Note: every value here is a machine-learned estimate of the named method's result; none was calculated or measured. Some random noise has been added.

For reference, the ML-DFT-HSE06 E_bind for neutral defects (positive means attraction) for Taᵢ-Ba_Zn in InGaZnO₄ (#10, compositionally ordered alloy) is -0.1 eV.
At the ML-DFT-HSE06 level, the pair binding strength (energy by which the neutral pair lies below its separate neutral constituents) for the Cr_Mo substitutional defect with one calcium atom in place of a host Mo atom as its nearest neighbour in 1L MoSe<sub>2</sub> is 0.87 eV.
For F on Sb's site next to interstitial Hf in zinc-blende GaSb (F-43m), we find the ML-DFT-HSE06 binding energy of the complex for neutral defects (energy released on pairing) to be 2.5 eV.
Note that the ML-DFT-HSE06 E_b (positive = bound) for neutral defects for the F(O)-As(O) complex in anatase TiO₂ (I4₁/amd) is about 1.9 eV.
The ML-DFT-HSE06 number for the binding energy (positive if they attract) (between neutral defects) of the complex formed by a Be atom occupying a W lattice site and the Cr interstitial in 2H-tungsten diselenide is 3.60 eV.
For the association energy (isolated defects minus complex) for neutral defects for a complex of a bismuth dopant on a silicon site and an iron dopant on a silicon site in β-Si₃N₄ (No. 176), the ML-DFT-HSE06 value is about 4.51 eV.
The ML-DFT-HSE06 functional places the pairing energy (isolated defects minus complex) for neutral pair from neutral constituents for a vacancy of Si next to As on C's site in 3C-SiC (F-43m) at 5.0 eV.
What does ML-DFT-HSE06 give for the E_bind for neutral pair from neutral constituents (> 0 is attractive) of Ru incorporated on the Zn sublattice paired with a Ni interstitial defect in B4 zinc oxide? 1.4 eV.
Our ML-DFT-HSE06 estimate of the binding energy for neutral defects (energy cost of separating the pair) for a nearest-neighbor C_P–Na_In pair in ZB indium phosphide is about 0.3 eV.
Estimated binding energy (positive if they attract) (between neutral defects) for the complex formed by gold replacing copper and interstitial nickel in cuprite dicopper oxide (ML-DFT-HSE06): 0.88 eV.
ML-DFT-HSE06 | the niobium–platinum complex (Nb<sub>Cu</sub>–Pt<sub>i</sub>) in cuprite Cu<sub>2</sub>O | binding energy (positive if they attract) (between neutral defects) | 2.94 eV
Based on ML-DFT-HSE06, the neutral binding energy (referenced to the two isolated neutral defects, positive if pairing is favoured) for the nearest-neighbour configuration of germanium on the Mo sublattice and one scandium atom adsorbed on the sheet in 1L MoS<sub>2</sub> is estimated at 3.2 eV.
Our ML-DFT-HSE06 estimate of the E_bind (isolated defects minus complex) for neutral defects for a carbon–hydrogen defect pair (C_As–H_i) in zinc-blende AsB is 2.89 eV.
The ML-DFT-HSE06 value of the binding energy (energy released when two neutral defects form a neutral pair) for 1L WS<sub>2</sub> containing the arsenic-on-S substitution and the Se_S substitutional defect as nearest neighbours is 0.8 eV.
For a vacancy of O next to interstitial W in wurtzite BeO (P63mc), the E_bind for neutral defects (positive = bound) at the ML-DFT-HSE06 level of theory is 3.4 eV.
Result for the Mn–Re complex (Mn_i–Re_Ti) in anatase titanium dioxide (I41/amd, tetragonal), ML-DFT-HSE06 level, binding energy (positive if they attract) (between neutral defects): about 2.3 eV.
Our ML-DFT-HSE06 estimate of the binding energy (positive if they attract) (between neutral defects) for H on O's site next to interstitial W in wurtzite BeO (P63mc) is 3.8 eV.
Here the pairing energy (positive = bound) for neutral defects for a Pd–As defect pair (Pd_i–As_O) in tetragonal GeO2 is given by ML-DFT-HSE06 as 3.3 eV.
